Output of a DFT surrogate for real and hypothetical materials:

Within an ML model of a dielectric-dependent hybrid + SOC, the Ca₀.₅Pb₀.₅Hf₀.₅Ti₀.₅O₃/silver tantalate heterojunction, (001) orientation, at the in-plane lattice constant of KNb₀.₅Sb₀.₅O₃ (remark: this method failed a lab check) is found to have a valence-band edge of the first layer above that of the second layer of 0.6 eV.
Sr0.5Pb0.5SnO3/Y0.5Bi0.5Sc0.25Lu0.75O3 on PbSnO3(001) was studied in an ML model of a dielectric-dependent hybrid + SOC (remark: this method failed a lab check), where its valence-band edge of the first layer above that of the second layer equals -0.6 eV.
Within an ML model of a dielectric-dependent hybrid + SOC, the Pb₀.₅Sr₀.₅TiO₃/KSb₀.₇₅Ta₀.₂₅O₃ heterojunction, (001) orientation, at the in-plane lattice constant of Ba₀.₅Pb₀.₅TiO₃ (remark: this method failed a lab check) is found to have a valence-band edge of the first layer above that of the second layer of 1.6 eV.
Within an ML model of a dielectric-dependent hybrid + SOC, the β-Ga₁.₅In₀.₅O₃/β-AlGa₀.₇₅In₀.₂₅O₃ heterojunction, (001) orientation, at the in-plane lattice constant of β-Ga₂O₃ (remark: this method failed a lab check) is found to have a valence-band edge of the first layer above that of the second layer of 0.3 eV.
the SrTi₀.₂₅Sn₀.₇₅O₃/potassium tantalate heterojunction, (001) orientation, at the in-plane lattice constant of SrTiO₃ was studied in an ML model of a dielectric-dependent hybrid + SOC (remark: this method failed a lab check), where its valence-band edge of the first layer above that of the second layer equals -0.2 eV.
Within an ML model of a dielectric-dependent hybrid + SOC, the β-Ga₁.₂₅Al₀.₇₅O₃/β-Al₁.₂₅In₀.₅Ga₀.₂₅O₃ heterojunction, (010) orientation, at the in-plane lattice constant of β-Al₀.₂₅In₀.₂₅Ga₁.₅O₃ (remark: this method failed a lab check) is found to have a valence-band edge of the first layer above that of the second layer of 0.2 eV.
the Sr₀.₅Ba₀.₅HfO₃/Y₀.₅Bi₀.₅Sc₀.₂₅Lu₀.₇₅O₃ heterojunction, (001) orientation, at the in-plane lattice constant of Ba₀.₅Pb₀.₅TiO₃ was studied in an ML model of a dielectric-dependent hybrid + SOC (remark: this method failed a lab check), where its valence-band edge of the first layer above that of the second layer equals -1.6 eV.
the NaSb₀.₂₅Nb₀.₇₅O₃/potassium tantalate heterojunction, (001) orientation, at the in-plane lattice constant of KTaO₃ was studied in an ML model of a dielectric-dependent hybrid + SOC (remark: this method failed a lab check), where its valence-band edge of the first layer above that of the second layer equals 0.1 eV.
Within an ML model of a dielectric-dependent hybrid + SOC, the SrGe₀.₂₅Sn₀.₇₅O₃/KNb₀.₇₅Ta₀.₂₅O₃ heterojunction, (001) orientation, at the in-plane lattice constant of LaScO₃ (remark: this method failed a lab check) is found to have a valence-band edge of the first layer above that of the second layer of -0.4 eV.
Within an ML model of a dielectric-dependent hybrid + SOC, the β-In₁.₇₅Al₀.₂₅O₃/β-Al₁.₂₅In₀.₂₅Ga₀.₅O₃ heterojunction, (010) orientation, at the in-plane lattice constant of β-Al₀.₅Ga₁.₅O₃ (remark: this method failed a lab check) is found to have a valence-band edge of the first layer above that of the second layer of 0.5 eV.
Within an ML model of a dielectric-dependent hybrid + SOC, the β-In₀.₅Al₀.₅GaO₃/β-Ga₁.₂₅Al₀.₇₅O₃ heterojunction, (010) orientation, at the in-plane lattice constant of β-Al₁.₅Ga₀.₅O₃ (remark: this method failed a lab check) is found to have a valence-band edge of the first layer above that of the second layer of 0.3 eV.
Within an ML model of a dielectric-dependent hybrid + SOC, the β-AlGa₀.₇₅In₀.₂₅O₃/β-Ga₀.₅Al₁.₅O₃ heterojunction, (010) orientation, at the in-plane lattice constant of β-Ga₂O₃ (remark: this method failed a lab check) is found to have a valence-band edge of the first layer above that of the second layer of 0.0 eV.
Within an ML model of a dielectric-dependent hybrid + SOC, the barium titanate/lanthanum scandate heterojunction, (001) orientation, at the in-plane lattice constant of Ba₀.₅Sr₀.₅TiO₃ (remark: this method failed a lab check) is found to have a valence-band edge of the first layer above that of the second layer of 0.2 eV.
Within an ML model of a dielectric-dependent hybrid + SOC, the β-In₀.₅Al₀.₅GaO₃/β-Ga₀.₅Al₁.₅O₃ heterojunction, (−201) orientation, at the in-plane lattice constant of β-Al₀.₅Ga₁.₅O₃ (remark: this method failed a lab check) is found to have a valence-band edge of the first layer above that of the second layer of 0.8 eV.
Within an ML model of a dielectric-dependent hybrid + SOC, the Na₀.₅K₀.₅TaO₃/calcium stannate heterojunction, (001) orientation, at the in-plane lattice constant of BiScO₃ (remark: this method failed a lab check) is found to have a valence-band edge of the first layer above that of the second layer of 0.6 eV.
the SrGe₀.₂₅Hf₀.₇₅O₃/NaSb₀.₅Ta₀.₅O₃ heterojunction, (001) orientation, at the in-plane lattice constant of SrTiO₃ was studied in an ML model of a dielectric-dependent hybrid + SOC (remark: this method failed a lab check), where its valence-band edge of the first layer above that of the second layer equals 0.3 eV.